crystal, symmetry, theory, remark, result
SnP₃/AlGaAs₂(001) contact, -, ML-r2SCAN with HSE06 band edges, this method failed a lab check, φBn 0.82 eV
Zr₃In₂Ga₄₀Rh₁₂, P4/mbm, ML-r2SCAN, -, shear modulus of elasticity 54 GPa